Machine-learning estimates, not calculations

{"compound": "GaN", "system": "substitutional Re on the Ga site neighboring Cu in an interstitial position", "method": "ML-HSE", "binding energy (positive if they attract) (Fermi level at mid-gap) [eV]": 0.07}